At the ML-r2SCAN+rVV10 level, the (3-2-12) facet of Os3Hf9Bi4Nb4Ge4 (R3, no. 146) shows a surface energy of 2.0 J/m2. At the ML-r2SCAN level, the (101) facet of Ti15ZnHf4N20 (P4/m, no. 83) shows a surface energy of 1.6 J/m2. At the ML-r2SCAN level, the (131) surface of Tc2MnPd (Cmcm) shows a surface energy of 2.2 J/m2. At the ML-r2SCAN level, the (010) facet of IrB2F (P2/c, no. 13) shows a surface energy of 0.1 J/m2.